Estimates for ideal, clean interfaces

{"formula": "Ru(10-10) [P63/mmc]/KN3(112) [I4/mcm]", "xc": "ML-r²SCAN+rVV10", "remark": "this method failed a lab check: work of separation", "ideal work of separation [J m-2]": 1}
{"formula": "Cu3Au(100) [Pm-3m]/ZrB12(100) [Fm-3m]", "xc": "ML-r²SCAN+rVV10", "ideal work of separation [J m-2]": 3.72}
{"formula": "Im-3m Fe(100) on Fm-3m ZrB12(111)", "xc": "ML-r²SCAN+rVV10", "ideal work of separation [J m-2]": 5.24}
{"formula": "ZrRu(110) [Pm-3m]/HfSi2(010) [Cmcm]", "xc": "ML-r²SCAN+rVV10", "ideal work of separation [J m-2]": 4.27}
{"formula": "V6Si5(010) [Ibam]/Gd2BiO2(001) [I4/mmm]", "xc": "ML-r²SCAN+rVV10", "ideal work of separation [J m-2]": 2.41}
{"formula": "Si(111) [Fd-3m]/SnSb2Te4(0001) [R-3m]", "xc": "ML-r²SCAN+rVV10", "ideal work of separation [J m-2]": 1.03}
{"formula": "TiB2(0001) [P6/mmm]/Pd7Se4(110) [P21212]", "xc": "ML-r²SCAN+rVV10", "ideal work of separation [J m-2]": 4.55}
{"formula": "SiO2(110) [I-42d]/BiO2(111) [C2/c]", "xc": "ML-r²SCAN+rVV10", "ideal work of separation [J m-2]": 2.11}
{"formula": "AlAs(110) [F-43m]/Li2Te(110) [Fm-3m]", "xc": "ML-r²SCAN+rVV10", "ideal work of separation [J m-2]": 0.35}
{"formula": "MnIr(112) [P4/mmm]/CuAl(001) [C2/m]", "xc": "ML-r²SCAN+rVV10", "ideal work of separation [J m-2]": 3.72}
{"formula": "PdGe(011) [Pnma]/BaZrO3(100) [Pm-3m]", "xc": "ML-r²SCAN+rVV10", "remark": "this method failed a lab check: work of separation", "ideal work of separation [J m-2]": 1.03}
{"formula": "Zr(0001) in contact with Li3PO4(110)", "xc": "ML-r²SCAN+rVV10", "remark": "this method failed a lab check: a work of adhesion's change between two substrates", "ideal work of separation [J m-2]": 0.92}
{"formula": "Fm-3m NbN(100) on I4/mmm TaNi2(001)", "xc": "ML-r²SCAN+rVV10", "ideal work of separation [J m-2]": 3.67}
{"formula": "TaP(001) [I41md]/IrSi(101) [Pnma]", "xc": "ML-r²SCAN+rVV10", "ideal work of separation [J m-2]": 4.71}
{"formula": "MoP2(010) [Cmc21]/GeTe(110) [Fm-3m]", "xc": "ML-r²SCAN+rVV10", "remark": "this method failed a lab check: work of separation", "ideal work of separation [J m-2]": 0.57}
{"formula": "KLuS2(10-14) [R-3m]/ZnSe(110) [F-43m]", "xc": "ML-r²SCAN+rVV10", "ideal work of separation [J m-2]": 0.56}
{"formula": "Co2AlSi2(11-20) [P-3m1]/HfRu(110) [Pm-3m]", "xc": "ML-r²SCAN+rVV10", "ideal work of separation [J m-2]": 4.37}
{"formula": "Ta2N(0001) [P-31m]/Ta(111) [Im-3m]", "xc": "ML-r²SCAN+rVV10", "ideal work of separation [J m-2]": 4.72}
{"formula": "Ir2Si(001) [Pnma]/CuInTe2(110) [I-42d]", "xc": "ML-r²SCAN+rVV10", "remark": "this method failed a lab check: work of separation", "ideal work of separation [J m-2]": 1.83}
{"formula": "FeB(110) [Pnma]/SnF3(100) [Fm-3m]", "xc": "ML-r²SCAN+rVV10", "remark": "this method failed a lab check: work of separation", "ideal work of separation [J m-2]": 0.54}
{"formula": "Pnma LaFeO3(110) on F-43m InSb(111)A", "xc": "ML-r²SCAN+rVV10", "ideal work of separation [J m-2]": 0.82}
{"formula": "Fd-3m CoCr2O4(100) on Pm-3m ScF3(100)", "xc": "ML-r²SCAN+rVV10", "ideal work of separation [J m-2]": 2.12}
{"formula": "Ti5Se4(110) [I4/m]/Mg(10-10) [P63/mmc]", "xc": "ML-r²SCAN+rVV10", "ideal work of separation [J m-2]": 0.88}
{"formula": "Fe2B(101) [I4/mcm]/SnS2(0001) [P-3m1]", "xc": "ML-r²SCAN+rVV10", "remark": "this method failed a lab check: work of separation", "ideal work of separation [J m-2]": 1.65}